Estimated by a model fitted to DFT

formula & space group & case & theory & result \\
\hline
polar orthorhombic HfO2 & Pca21 & Be(i)–Ba(Hf) pair & ML-HSE06 hybrid DFT & binding energy (energy cost of separating the pair) for Ba(Hf)⁰ + Be(i)⁺² → (Ba(Hf)–Be(i))⁺² 0.42 eV \\
4H-SiC & P63mc & interstitial Be next to interstitial N & ML-predicted HSE06 hybrid DFT & binding energy (energy cost of separating the pair) for neutral defects 2.13 eV \\